Machine-learning estimates, not calculations

We ran surrogate r²SCAN+rVV10 on TaRu(111) [P4/mmm] on a KCl(110) [Fm-3m] substrate (remark: this method failed a lab check: work of separation) and found that its work of separation is 0.82 J m-2.
We ran surrogate r²SCAN+rVV10 on WSi2(101) [I4/mmm] on a CaAg(010) [Cmcm] substrate and found that its work of separation is 2 J m-2.
When IrGe4(0001) [P3121] on a ScS(100) [Fm-3m] substrate is calculated with surrogate r²SCAN+rVV10, the work of separation is 1.52 J m-2.
When LuRh2(100) [Fd-3m] on a CaCd2P2(0001) [P-3m1] substrate is calculated with surrogate r²SCAN+rVV10 (remark: this method failed a lab check: work of separation), the work of separation is 2.49 J m-2.
When TiSi(001) [Pnma] on a ZnCN2(110) [I-42d] substrate is calculated with surrogate r²SCAN+rVV10 (remark: this method failed a lab check: work of separation), the work of separation is 1.03 J m-2.
When Pm-3m Ti3AlC(100) on Fm-3m Co2MnGa(110) is calculated with surrogate r²SCAN+rVV10, the work of separation is 4.06 J m-2.
We ran surrogate r²SCAN+rVV10 on AlF3(11-20) [R-3c] on a CaS(100) [Fm-3m] substrate and found that its work of separation is 0.68 J m-2.
We ran surrogate r²SCAN+rVV10 on WSi2(110) [I4/mmm] on a Nb3Sn(111) [Pm-3n] substrate and found that its work of separation is 4.27 J m-2.